| Formula | Theory | Remark | Electron barrier [eV] |
|---|---|---|---|
| ScPd on ZnS(001) | ML-r²SCAN with HSE06 band edges | this method failed a lab check | 0.84 |
| Zr3Cu4Si2 on Ge(111) | ML-r²SCAN with HSE06 band edges | this method failed a lab check | 0.46 |
| OsO2–Si (110) interface, with As segregation | ML-r²SCAN with HSE06 band edges | this method failed a lab check | 0.26 |
| Y3Ge5–3C-SiC (110) interface | ML-r²SCAN with HSE06 band edges | this method failed a lab check | 0.62 |
| VNi3–AlGaAs2 (001) interface | ML-r²SCAN with HSE06 band edges | this method failed a lab check | 0.97 |
| V3B2–AlGaSb2 (110) interface | ML-r²SCAN with HSE06 band edges | this method failed a lab check | 0.35 |
| YZn–AlSb (001) interface | ML-r²SCAN with HSE06 band edges | this method failed a lab check | 0.63 |
| RhSi–c-BN (001) interface | ML-r²SCAN with HSE06 band edges | this method failed a lab check | 3.16 |
| Pt3In–AlGaAs2 (001) interface | ML-r²SCAN with HSE06 band edges | this method failed a lab check | 0.97 |
| V3Ge on InAlP2(001) | ML-r²SCAN with HSE06 band edges | this method failed a lab check | 1.07 |
| Ni–AlGaN2 (10-10) interface | ML-r²SCAN with HSE06 band edges | this method failed a lab check | 2.21 |
| ScNiSi–GaN (10-10) interface | ML-r²SCAN with HSE06 band edges | this method failed a lab check | 1.01 |
| NbAu2–CdS (10-10) interface | ML-r²SCAN with HSE06 band edges | this method failed a lab check | 0.25 |
| Hf5Si3–Si (001) interface, with Sc segregation | ML-r²SCAN with HSE06 band edges | this method failed a lab check | 0.26 |
| ZrGa2–InGaP2 (001) interface | ML-r²SCAN with HSE06 band edges | this method failed a lab check | 0.73 |
| Ca2In on InGaAs2(001) | ML-r²SCAN with HSE06 band edges | this method failed a lab check | -0.43 |
| Mg2La on β-Ga2O3(001) | ML-r²SCAN with HSE06 band edges | this method failed a lab check | -0.14 |
| PdH–diamond (111) interface | ML-r²SCAN with HSE06 band edges | this method failed a lab check | 4.33 |
| SrGe on AlGaN2(0001) | ML-r²SCAN with HSE06 band edges | this method failed a lab check | 0.75 |
| Co2B–H-terminated diamond (110) interface | ML-r²SCAN with HSE06 band edges | this method failed a lab check | 4.88 |
| Mg–diamond (111) interface | ML-r²SCAN with HSE06 band edges | this method failed a lab check | 4.26 |
| TiPt8–InAlP2 (001) interface | ML-r²SCAN with HSE06 band edges | this method failed a lab check | 1.13 |
| La2Ni3–AlGaN2 (10-10) interface | ML-r²SCAN with HSE06 band edges | this method failed a lab check | 1.94 |
| PtSn2–diamond (110) interface | ML-r²SCAN with HSE06 band edges | this method failed a lab check | 4.11 |
| NbRh3–CdS (0001) interface | ML-r²SCAN with HSE06 band edges | this method failed a lab check | 0.03 |
| ZrBi–H-terminated diamond (001) interface | ML-r²SCAN with HSE06 band edges | this method failed a lab check | 4.89 |
| VIr–ZnSe (001) interface | ML-r²SCAN with HSE06 band edges | this method failed a lab check | 1.30 |
| ZrCr2–ZnTe (110) interface | ML-r²SCAN with HSE06 band edges | this method failed a lab check | 0.80 |
| PtAl2–diamond (001) interface | ML-r²SCAN with HSE06 band edges | this method failed a lab check | 4.70 |
| PdIn–Si (001) interface | ML-r²SCAN with HSE06 band edges | this method failed a lab check | 0.64 |
| WN–Ge (111) interface | ML-r²SCAN with HSE06 band edges | this method failed a lab check | 0.46 |
| Zr3Fe–O-terminated diamond (001) interface | ML-r²SCAN with HSE06 band edges | this method failed a lab check | 3.25 |